Machine-learning estimates, not calculations

When As atom at an interstitial site, q = +3 in 3C-SiC is calculated with ML-estimated HSE06, the long-range migration barrier is 3.46 eV.